Estimated by a model fitted to DFT

Crystal; Theory; Remark; Result
hexagonal Ru(0001)/orthorhombic PtSi(011) interface; surrogate r²SCAN+rVV10; -; work of separation per unit area 3.71 J m-2
orthorhombic Mo₂C(111)/trigonal CdAs₂O₆(101̄0) interface; surrogate r²SCAN+rVV10; this method failed a lab check: work of separation; work of separation per unit area 3.23 J m-2
Pnma ZrPtGe(001) on Fm-3m Ac(111); surrogate r²SCAN+rVV10; -; work of separation per unit area 3.02 J m-2
CuZn(110)/LiAlO₂(100) interface; surrogate r²SCAN+rVV10; this method failed a lab check: a work of adhesion's change between two substrates; interface separation energy 0.52 J m-2
orthorhombic ScSi(111)/M'-GdTaO₄(010) interface; surrogate r²SCAN+rVV10; this method failed a lab check: work of separation; work of separation per unit area 1.08 J m-2
La(111) on KBr(001) (rock salt structure); surrogate r²SCAN+rVV10; this method failed a lab check: a work of adhesion's change between two substrates; interface separation energy 0.44 J m-2
orthorhombic Sr₂Si(001)/orthorhombic AlGaN₂(100) [wurtzite (11-20)] interface; surrogate r²SCAN+rVV10; -; work of separation per unit area 1.51 J m-2
cubic AgCl(100)/β-Ba₂TiO₄(001) interface; surrogate r²SCAN+rVV10; -; work of separation per unit area 0.87 J m-2
bcc Li(110)/rhombohedral CaCN₂(112̄0) interface; surrogate r²SCAN+rVV10; this method failed a lab check: work of separation; work of separation per unit area 0.8 J m-2
emplectite BiCuS₂(001)/orthorhombic CaH₂(011) interface; surrogate r²SCAN+rVV10; -; work of separation per unit area 1.17 J m-2
Na(110)/corundum-structured Ga₂O₃(112̄0) interface; surrogate r²SCAN+rVV10; this method failed a lab check: a work of adhesion's change between two substrates; interface separation energy 1.3 J m-2
mullite-type Bi₂Al₄O₉(001)/tetragonal Zn₃P₂(001) interface; surrogate r²SCAN+rVV10; -; work of separation per unit area 0.71 J m-2
rutile RuO₂(100)/trigonal HfS₂(0001) interface; surrogate r²SCAN+rVV10; this method failed a lab check: work of separation; work of separation per unit area 0.33 J m-2
hexagonal AuSn(0001)/CsCl-type HoHg(100) interface; surrogate r²SCAN+rVV10; -; work of separation per unit area 3.17 J m-2
rhombohedral CuInO₂(011̄2)/orthorhombic Ag₂SO₄(001) interface; surrogate r²SCAN+rVV10; -; work of separation per unit area 0.91 J m-2
hexagonal V₂AlC(0001)/monoclinic Pt₃Si(101̄) interface; surrogate r²SCAN+rVV10; -; work of separation per unit area 4.71 J m-2
cubic Nb₃Sn(111)/pyrochlore Bi₂Ru₂O₇(111) interface; surrogate r²SCAN+rVV10; -; work of separation per unit area 4.12 J m-2
pyrochlore Bi₂Ru₂O₇(100)/orthorhombic Nb₃B₄(001) interface; surrogate r²SCAN+rVV10; -; work of separation per unit area 3.97 J m-2
orthorhombic BiTi₈O₇(010)/hexagonal WB₂(0001) interface; surrogate r²SCAN+rVV10; -; work of separation per unit area 3.52 J m-2
L-Mg₂NF(001)/tetragonal ZnSnP₂(100) interface; surrogate r²SCAN+rVV10; -; work of separation per unit area 0.47 J m-2
pyrite-type PdSb₂(110)/cubic KCl(100) interface; surrogate r²SCAN+rVV10; this method failed a lab check: work of separation; work of separation per unit area 0.31 J m-2
cubic LaH₂(110)/monoclinic Pt₃Si(101̄) interface; surrogate r²SCAN+rVV10; -; work of separation per unit area 2.45 J m-2
CsCl-type SmRh(110)/hexagonal Nb₃S₄(101̄0) interface; surrogate r²SCAN+rVV10; -; work of separation per unit area 2.24 J m-2
trigonal CaIr₂P₂(101̄0)/SnSe(100) [Pnma] interface; surrogate r²SCAN+rVV10; -; work of separation per unit area 1.09 J m-2
CrB-type NiB(111)/tetragonal PrOCl(001) interface; surrogate r²SCAN+rVV10; this method failed a lab check: work of separation; work of separation per unit area 0.38 J m-2
cubic GaP(100)/orthorhombic Bi₂SiO₅(110) interface; surrogate r²SCAN+rVV10; -; work of separation per unit area 1.39 J m-2
cubic AuZn(110)/rhombohedral RbTbS₂(101̄4) interface; surrogate r²SCAN+rVV10; this method failed a lab check: work of separation; work of separation per unit area 0.81 J m-2
A15 Nb₃Au(100)/CrB-type NiB(010) interface; surrogate r²SCAN+rVV10; -; work of separation per unit area 3.55 J m-2
Ag(001) on B-ended ReB2(0001) (rhenium diboride structure); surrogate r²SCAN+rVV10; this method has passed no lab check, and failed one on pairs that react; interface separation energy 1.79 J m-2
Fm-3m Cs2GeF6(110) on F-43m HfPdSn(110); surrogate r²SCAN+rVV10; -; work of separation per unit area 0.78 J m-2
P6/mmm SrPd5(11-21) on Pnma Ca2Ge(001); surrogate r²SCAN+rVV10; this method failed a lab check: work of separation; work of separation per unit area 2.31 J m-2
Be(0001)/ScPO₄(100) interface; surrogate r²SCAN+rVV10; this method failed a lab check: a work of adhesion's change between two substrates; interface separation energy 0.5 J m-2